Surrogate-model predictions

estimated r2SCAN+rVV10 gives NdCd(110) [Pm-3m] on Zr3Te(100) [I-4] an ideal work of separation (W_sep) of 2.3 J/m^2.